Estimates for ideal, clean interfaces

tetragonal TaO₂(101)/rhombohedral NaBiO₃(0001) junction by ML-estimated r2SCAN+rVV10 (remark: this method failed a lab check: work of separation) → work of separation 5.15 J/m^2
sulvanite-type Cu₃TaTe₄(110)/chalcopyrite CuAlTe₂(110) junction by ML-estimated r2SCAN+rVV10 → work of separation 0.57 J/m^2
hexagonal Cr₂AlC(0001)/tetragonal Sn(100) junction by ML-estimated r2SCAN+rVV10 → work of separation 3.23 J/m^2
Pm-3m CoAl(111) on Pbcn MgTe2O5(010) by ML-estimated r2SCAN+rVV10 (remark: this method failed a lab check: work of separation) → work of separation 1.59 J/m^2
hexagonal Dy(101̄0)/hexagonal NiSb(0001) junction by ML-estimated r2SCAN+rVV10 → work of separation 3.43 J/m^2
CoAl(110)/CaTiO₃(100) (orthorhombic perovskite type) by ML-estimated r2SCAN+rVV10 (remark: this method failed a lab check: a work of adhesion's change between two substrates) → work of separation 1.07 J/m^2
cubic PtSn₂(111)/tetragonal SnO₂(100) junction by ML-estimated r2SCAN+rVV10 (remark: this method failed a lab check: work of separation) → work of separation 0.8 J/m^2
V(110)/CaTiO₃(100) (orthorhombic perovskite type) by ML-estimated r2SCAN+rVV10 (remark: this method failed a lab check: a work of adhesion's change between two substrates) → work of separation 2.47 J/m^2
Fm-3m Al(111) on R-3m Pt2Te3(0001) by ML-estimated r2SCAN+rVV10 → work of separation 0.7 J/m^2
rhombohedral Pd₂₀Te₇(112̄0)/monoclinic BiVO₄(010) junction by ML-estimated r2SCAN+rVV10 (remark: this method failed a lab check: work of separation) → work of separation 0.74 J/m^2
orthorhombic NbB(010)/β-Mn-type Mo₃Al₂C(110) junction by ML-estimated r2SCAN+rVV10 → work of separation 4.61 J/m^2
Bi(0001)/V₂C(110) (ζ-Fe2N type) by ML-estimated r2SCAN+rVV10 (remark: this method has passed no lab check, and failed one on pairs that react) → work of separation 2.04 J/m^2
tetragonal MoSi₂(001)/hexagonal MnSb(101̄1) junction by ML-estimated r2SCAN+rVV10 → work of separation 2.2 J/m^2
cubic CoSi₂(111)/anti-ThCr2Si2-type Gd₂BiO₂(001) junction by ML-estimated r2SCAN+rVV10 → work of separation 2.38 J/m^2
rhombohedral YI₃(0001)/trigonal Hf₂N₂S(0001) junction by ML-estimated r2SCAN+rVV10 → work of separation 0.27 J/m^2
Ru(0001)/Al-terminated AlB₂(0001) (aluminium diboride type) by ML-estimated r2SCAN+rVV10 (remark: this method has passed no lab check, and failed one on pairs that react) → work of separation 4.62 J/m^2
hexagonal Re(0001)/orthorhombic Y₃GaO₆(110) junction by ML-estimated r2SCAN+rVV10 (remark: this method failed a lab check: work of separation) → work of separation 1.17 J/m^2
cubic ZrC(100)/orthorhombic MoO₃(100) junction by ML-estimated r2SCAN+rVV10 (remark: this method failed a lab check: work of separation) → work of separation 1.03 J/m^2
hexagonal Si₃N₄(101̄0)/hexagonal BaAgP(0001) junction by ML-estimated r2SCAN+rVV10 → work of separation 1.4 J/m^2
tetragonal CuAl₂(101)/tetragonal Hf₅Te₄(100) junction by ML-estimated r2SCAN+rVV10 → work of separation 1.05 J/m^2
rhombohedral Sb(0001)/MAX-phase Ti₂AlN(0001) junction by ML-estimated r2SCAN+rVV10 → work of separation 2.48 J/m^2
B2 TiTc(110)/cubic Mg₂Ge(110) junction by ML-estimated r2SCAN+rVV10 (remark: this method failed a lab check: work of separation) → work of separation 3.09 J/m^2
rock-salt GdSb(100)/orthorhombic As₂O₅(100) junction by ML-estimated r2SCAN+rVV10 (remark: this method failed a lab check: work of separation) → work of separation 2.78 J/m^2
rhombohedral Ni₃C(112̄3)/orthorhombic Ni₂Ge(001) junction by ML-estimated r2SCAN+rVV10 → work of separation 3.81 J/m^2